formula; space group; functional; result
tetragonal Zn9Fe2Ca (310) surface; I4_1/amd; ML-r2SCAN meta-GGA; surface energy σ 1.23 J m-2
orthorhombic Zr7U2C5N4; Immm; ML-r2SCAN meta-GGA; shear elastic modulus 152 GPa